Approximate values from a learned model for known or invented materials:

compound; symmetry; case; method; formation energy [eV]
NaSr₂O; Cmme; neutral oxygen vacancy, O-rich; ML-r²SCAN; 6.23
AlAsTe; P2₁3; neutral arsenic vacancy, As-rich; ML-r²SCAN; 1.56
MgGa₂; P6₃/mmc; neutral gallium vacancy, Ga-rich; ML-r²SCAN; 0.45
Ta₃ZnNi₄AsP₃; Pnma; neutral tantalum vacancy, Ta-rich; ML-r²SCAN; 1.40
Zr₃SbPt₃O₃; P3m1; neutral antimony vacancy, Sb-rich; ML-r²SCAN; 1.47
PtMg; Pm3̄m; neutral platinum vacancy, Pt-rich; ML-r²SCAN; 1.30
Hf8O2N3; C2/m; neutral N vacancy, N-rich; ML-r²SCAN; 3.66
CaScNb₆Cr₈Ga₅Cu₃; P1; neutral chromium vacancy, Cr-rich; ML-r²SCAN; 1.14
C9H8N4; P21; neutral N vacancy, N-rich; ML-r²SCAN; 0.95
LaBiO₂; P1̄; neutral oxygen vacancy, O-rich; ML-r²SCAN; 4.24
Sn2SeS3; Cm; neutral Se vacancy, Se-rich; ML-r2SCAN+rVV10; 2.02
Ba3Ca3ZrGeO10; R3c; neutral O vacancy, O-rich; ML-r²SCAN; 4.67
Mg₄AgAu₅; P4/mmm; neutral gold vacancy, Au-rich; ML-r²SCAN; 0.76
Sc₂Cu₂Bi; P4/mbm; neutral bismuth vacancy, Bi-rich; ML-r²SCAN; 2.06
BeW₂N₄; R3m; neutral nitrogen vacancy, N-rich; ML-r²SCAN; 1.93
Mn2SbN2; I4/mmm; neutral N vacancy, N-rich; ML-r²SCAN; 0.95